Task: estimate the ML-r2SCAN result for Mg$_3$MnSe$_4$ [P$\bar{4}$3m].
Answer: CBM effective mass 0.36 m0

Task: estimate the ML-r2SCAN result for a lanthanum nitride(100) slab [Fm$\bar{3}$m] (from the bulk band edges).
Answer: IP 2.78 eV

Q: What does ML-r2SCAN give for ordered Ni$_2$Ge$_{0.5}$Si$_{0.5}$ [P2$_1$/m]?
A: The resistivity ρ at 300 K is 16.9 μΩ-cm.

Task: estimate the ML-r2SCAN result for a ScMo$_3$N$_6$(0001) slab [P6$_3$22].
Answer: electron work function 3.08 eV

Task: estimate the ML-r2SCAN result for AgTiO(PO4) [Pna21].
Answer: ε$_{inf}$ 4.19

Q: What does ML-r2SCAN and r2SCAN+rVV10 give for GdNbSiN$_4$ [P2$_1$/c]?
A: The ε$_{inf}$ is 7.03.

Task: estimate the ML-HSE06+SOC result for the Si/Al$_x$Ga$_{1-x}$As (x = 0.9375) interface, strained to Si (001) (remark: this method failed a lab check).
Answer: CBO (Al$_{0.9375}$Ga$_{0.0625}$As relative to Si) 0.21 eV

Q: What does an ML model of the study of adsorption in HSE06+D4 (starting from r2SCAN's structures) give for a Ba$_2$Ag$_2$NiO$_2$Te$_2$(103) slab [I4/mmm]?
A: The adsorption energy ΔE_H calculated with HSE06+D4 is -0.55 eV.

Q: What does ML-r2SCAN give for the (100) surface of Sc4Ge3O12 [P-1]?
A: The IP is 7.09 eV.

Task: estimate the ML-r2SCAN+rVV10 result for In$_3$Ga$_3$Cu$_2$I$_4$O$_{12}$ [C2/c].
Answer: CBM effective mass 0.57 m0

Q: What does ML-r2SCAN with hybrid band edges give for a Si$_{0.5}$Ta$_{0.5}$O$_{1.93}$N$_{0.21}$/InGaAs$_2$ stack (remark: a learned potential made the glass; this method failed a lab check)?
A: The conduction-edge offset (Si$_{0.5}$Ta$_{0.5}$O$_{1.93}$N$_{0.21}$ relative to InGaAs$_2$) is 2.41 eV.

Task: estimate the ML-r2SCAN+rVV10 result for Nb and W on each other's sites in Nb2W2O11 [R-3m] (charge: 0).
Answer: formation energy of a close antisite pair 1.25 eV

Q: What does ML-r2SCAN+rVV10 give for a-Ti$_{22.3}$Si$_{7.7}$Hf$_{3.3}$O$_{66.7}$ (remark: a learned potential made the glass)?
A: The modulus of elasticity in tension is 105 GPa.

Task: estimate the ML-HSE06 result for amorphous Ge61Ga9Si6Se24 (remark: a learned potential made the glass).
Answer: predicted E$_g$ (without band tails) 1.67 eV

Task: estimate the ML-r2SCAN result for the (10-14) surface of ZnGe(AlO3)2 [R-3].
Answer: IP 7.19 eV

Task: estimate the ML-r2SCAN result for YRu$_2$Al$_5$ [P312].
Answer: predicted band gap E$_g$ 0.00 eV

Q: What does ML-r2SCAN give for Hf$_2$ZrNi$_2$Pt$_2$As$_4$ [Pm]?
A: The predicted band gap E$_g$ is 0.00 eV.

Task: estimate the ML-r2SCAN with HSE06's shift result for amorphous germanium-selenium-oxygen (15 at.% Ge, 55 at.% Se and 30 at.% O) (remark: a learned potential made the glass; this method failed a lab check).
Answer: predicted E$_g$ (Tauc) 2.35 eV

Q: What does ML-r2SCAN give for the a-SiO$_2$/a-HfO$_2$ interface with Be–Hg oxide interlayer (cation ratio 75:25) (remark: a learned potential made the glass; this method failed a lab check; the HfO2 is largely crystalline)?
A: The ΔV$_{th}$ is -0.323 V.

Task: estimate the ML-r2SCAN result for Sc2InAl [I4/mmm].
Answer: plasma frequency ω$_p$ 3.71 eV

Task: estimate the ML-r2SCAN result for the (101) surface of LaCrRuP2 [No. 119].
Answer: electron work function 4.41 eV

Task: estimate the ML-r2SCAN result for Cr$_3$OsIr$_2$ [Imma].
Answer: plasma frequency ω$_p$ 4.66 eV

Q: What does ML-r2SCAN+U+rVV10 give for LiSr2Mg12Ni4AlO20 [P-1]?
A: The mean hole effective mass m$_h$* is 3.3 m0.

Task: estimate the ML-r2SCAN result for Th5N4H8 [P-1] (remark: without LO-TO splitting).
Answer: highest phonon wavenumber at q = 0 (without LO–TO splitting) 1343 cm^-1